ML-r2SCAN with HSE06 band edges gives PtSn4 on Si(110) (remark: this method failed a lab check) an electron Schottky barrier of 0.70 eV.
ML-r2SCAN with HSE06 band edges predicts that Ru2B3 on AlAs(001) (remark: this method failed a lab check) has an electron Schottky barrier of 0.82 eV.
ML-r2SCAN with HSE06 band edges predicts that a RuZn3/Si(001) Schottky contact (remark: this method failed a lab check) has an electron Schottky barrier of 0.48 eV.
ML-r2SCAN with HSE06 band edges gives a TaIr/CdTe(001) Schottky contact (remark: this method failed a lab check) an electron Schottky barrier of 0.51 eV.